Surrogate-model predictions for real and hypothetical materials (not simulated directly):

According to ML-r2SCAN meta-GGA, Si(111) covered by ErPt2, with segregated Bi has an interface energy of 0.3 J/m².